Neural-network predictions for real and hypothetical materials

[ML-r2SCAN+U] BaMgHgB2Se6 [P21/m, no. 11]: hole mass = 1.11 m_e
[ML-r²SCAN] RbLa2Hg2F11 [P-42m, no. 111]: hole mass = 6.5 m_e
[ML-r²SCAN] TiSiGeO6 [P-31c, no. 163]: hole mass = 1.96 m_e
[ML-r2SCAN+rVV10, averaged at 300 K] YSbSe3 [R3m, no. 160]: mean hole mass = 0.56 mₑ
[ML-r²SCAN] BeZn2GeP2Se2 [P-4m2, no. 115]: hole mass = 0.41 m_e
[ML-r²SCAN] ZnIrTiO6 [P42nm]: hole mass = 2.54 m_e
[ML-r2SCAN+rVV10] Sn3S4 [P21/c]: hole mass = 0.60 m_e
[ML-r2SCAN+U] Fe2CoNbO6 [I4/mmm, no. 139]: hole mass = 10.2 m_e